# ML estimates for known or invented materials

| Crystal | Symmetry | Case | Method | Remark | (0/+) thermodynamic transition level above the valence band edge [eV] |
|---|---|---|---|---|---|
| CdAlAsSe | R3m | Mg on Al's site | ML-r²SCAN+rVV10 with HSE06 band edges | further charges may be stable | 0.0 |
| BaPuO₂(TeO₃)₂ | C2/m | Si_Pu | ML-r²SCAN with HSE06 band edges | further charges may be stable | 1.2 |
| La₃Ti₄Si₂N₁₁ | P4bm | Ti_La | ML-DD-RSH-CAM | further charges may be stable | 2.0 |
| Tl₄BaSe₇ | Pmn2₁ | v_Se | ML-r²SCAN with HSE06 band edges | further charges may be stable | 0.6 |
| MgGa₂SiAs₄ | I4̄2m | Al_Mg | ML-HSE06 hybrid DFT | further charges may be stable | 1.6 |
| CuTa₃O₈ | P6̄2m | v_O | ML-HSE06 hybrid DFT | further charges may be stable | 1.5 |
| ordered ZnTe₀.₅Se₀.₅ | P4̄m2 | Ga_Zn | ML-HSE06 hybrid DFT | further charges may be stable | 1.9 |
| CsAcHgTe₃ | Cmcm | Y_Hg | ML-r²SCAN+rVV10 with HSE06 band edges | further charges may be stable | 1.5 |
| SrMg₂As₂ | P3̄m1 | O_As | ML-r²SCAN+rVV10 with HSE06 band edges | further charges may be stable | 1.5 |
| IrSb₂ | P2₁/c | N_Sb | ML-r²SCAN with HSE06 band edges | further charges may be stable | 0.2 |
| Rh₄Ga₂O₉ | P2₁/c | v_O | ML-DD-RSH-CAM | further charges may be stable | 1.0 |
| copper scandium oxide | R3̄m | Fe_Cu | ML-r²SCAN with HSE06 band edges | further charges may be stable | 1.6 |
| zinc silicon phosphide | I4̄2d | Si_Zn | ML-DD-RSH-CAM | further charges may be stable | 1.8 |
| CaMg2As2 | P-3m1 | P on As's site | ML-HSE06 hybrid DFT | further charges may be stable | 0.0 |
| Mg4Nb2O9 | P-3c1 | Y on Mg's site | ML-r²SCAN with HSE06 band edges | further charges may be stable | 4.4 |
| AuAlTe₂ | Ibam | Cuᵢ | ML-DD-RSH-CAM | further charges may be stable | 1.6 |
| scandium oxide | C2/m | Zn_Sc | ML-PBE0 | further charges may be stable | 0.7 |
| Ba₃Pb₂O₇ | P4₂/mnm | v_O | ML-HSE06 hybrid DFT | further charges may be stable | 1.5 |
| barium hexafluorostannate | R3̄ | O_Sn | ML-r²SCAN with HSE06 band edges | further charges may be stable | 2.4 |
| sodium selenide | Fm3̄m | F_Se | ML-HSE06 hybrid DFT | further charges may be stable | 2.6 |
| NaDyS2 | R-3m | interstitial Na | ML-r²SCAN with HSE06 band edges | further charges may be stable; 4f levels left out | 3.1 |
| ordered Zr₀.₅Ti₀.₅O₂ | C2/c | Zrᵢ | ML-r²SCAN with HSE06 band edges | further charges may be stable | 4.1 |
| SnSb₄Se₇ | P3̄m1 | v_Se | ML-r²SCAN with HSE06 band edges | further charges may be stable | 0.3 |
| IrSbSe | P2₁3 | O_Se | ML-r²SCAN with HSE06 band edges | further charges may be stable | 0.0 |
| ordered Ga₀.₅Al₀.₅Sb | R3m | Alᵢ | ML-r²SCAN+rVV10 with HSE06 band edges | further charges may be stable | 1.1 |
| Ca₂LaNbO₆ | R3 | W_Nb | ML-r²SCAN with HSE06 band edges | further charges may be stable | 4.0 |
| PtGeSb | Pbca | interstitial H | ML-HSE06 hybrid DFT | further charges may be stable | 0.2 |
| vanadyl phosphate | C2 | Va_O | ML-HSE06 hybrid DFT | further charges may be stable | 2.7 |
| indium oxide | R3̄c | Ni_In | ML-HSE06 hybrid DFT | further charges may be stable | 0.9 |
| CoAsP | P2₁ | S_P | ML-r²SCAN+rVV10 with HSE06 band edges | further charges may be stable | 0.6 |
| Sc₄C₃ | I4̄3d | Hᵢ | ML-r²SCAN with HSE06 band edges | further charges may be stable | 0.9 |
| SbBSeS₃ | P2₁2₁2₁ | v_B | ML-r²SCAN with HSE06 band edges | further charges may be stable | 0.8 |